# Machine-learning estimates for real and hypothetical materials (not calculations)

Calculations on amorphous As91Mg9 oxide with ML-r2SCAN+rVV10 (remark: a learned potential made the glass) yield an elastic modulus of 46.3 GPa.
With ML-DFT (r2SCAN), we obtain for Sn<sub>3</sub>AgKBrF<sub>9</sub> (P-1) a formation energy from the elements of -2.34 eV atom⁻¹.
With ML-DFT (r2SCAN), we obtain for Zr4CoSn (P4/mcc) an estimated band gap of 0.00 eV.
With ML-RPBE, we obtain for a Pd<sub>3</sub>CdO<sub>4</sub>(221) slab (Pm-3n) a DFT-RPBE adsorption energy E<sub>ads</sub> of H of -0.92 eV.